Values estimated by a neural network for real and hypothetical materials (not first-principles results):

When a neutral titanium monovacancy in Hf$_{3}$Ti$_{2}$In [Cmmm, #65] (at the Ti-rich extreme) is calculated with ML-r2SCAN, the defect formation energy is 1.87 eV.